These calculated values have been blurred a little, so none is exact.

Question: For chromium interstitial migration in α-quartz silica (q = +2, unpaired electrons: 4), what is the migration barrier ΔE_m in all three dimensions (upper limit) in approximate r²SCAN? Answer: 1.30 eV.
For As migration by the interstitial mechanism in HfO2 (Pca21, polar orthorhombic, charge -1), we find the approximate r²SCAN upper-bound estimate of the (0 1 0) in-plane migration energy barrier to be about 1.22 eV.
With approximate r²SCAN, the migration barrier ΔE_m in all three dimensions (upper limit) for titanium interstitial migration in 4H-silicon carbide (q = +2, unpaired electrons: 2) is 3.73 eV.
For aluminum-vacancy-assisted migration of aluminum-site magnesium in θ-alumina (q = -4), approximate r²SCAN gives the upper-bound estimate of the (0 0 1) in-plane migration energy barrier as about 3.10 eV.
Next is hydrogen interstitial migration in ordered ferroelectric HZO (q = -1), where approximate r²SCAN puts the migration barrier ΔE_m in all three dimensions (upper limit) at 1.92 eV.
Estimated migration barrier ΔE_m in all three dimensions (upper limit) for La migration by the vacancy mechanism in TiO2 (I41/amd, anatase, on Ti's site, paired with a vacancy of Ti, charge -5) (approximate r²SCAN): about 2.15 eV.
If approximate r²SCAN is used for palladium interstitial migration in ordered ferroelectric HZO (q = 0), the resulting upper-bound estimate of the (0 1 0) in-plane migration energy barrier is about 1.27 eV.
Within the approximate r²SCAN approximation, the migration barrier ΔE_m in all three dimensions (upper limit) for lithium interstitial migration in rutile titanium dioxide (q = +1) (remark: The lowest form's or the saddle's largest moves, in the smaller cell and then in HSE06, add up to over 0.8 Å, so HSE06's value is less sure) takes the value 1.66 eV.
In the case of titanium-vacancy-assisted migration of titanium-site nickel in C54 titanium disilicide, the migration barrier ΔE_m in all three dimensions (upper limit) from approximate r²SCAN is about 4.2 eV.
The approximate r²SCAN result for the migration barrier ΔE_m in all three dimensions (upper limit) of aluminum interstitial migration in 4H-silicon carbide (q = +1) is about 1.48 eV.
The approximate r²SCAN data give the migration barrier ΔE_m in all three dimensions (upper limit) for titanium-vacancy-assisted migration of titanium-site platinum in hcp titanium as 1.2 eV.
Next is antimony interstitial migration in rhombohedral lithium tantalate (q = +3), where approximate r²SCAN puts the migration barrier ΔE_m in all three dimensions (upper limit) at about 4.2 eV.
The migration barrier ΔE_m in all three dimensions (upper limit) for yttrium-vacancy-assisted migration of yttrium-site scandium in rhombohedral yttrium oxyfluoride (q = -3), according to approximate r²SCAN, is about 3.82 eV.
The approximate r²SCAN migration barrier ΔE_m in all three dimensions (upper limit) for oxygen-vacancy-assisted migration of oxygen-site nitrogen in β-gallium oxide (q = +1) is about 2.75 eV.
In the approximate r²SCAN description of antimony interstitial migration in ordered zinc-blende InGaAs₂ (q = +1) (remark: The search reached its limit of time before it had tried every likely hop, so a lower path is likelier than usual), the upper-bound estimate of the (0 0 1) in-plane migration energy barrier is about 1.63 eV.
Density functional theory with approximate r²SCAN puts the migration barrier ΔE_m in all three dimensions (upper limit) for nitrogen interstitial migration in bulk 2H-tungsten diselenide (q = 0, unpaired electrons: 1) at 3.67 eV.
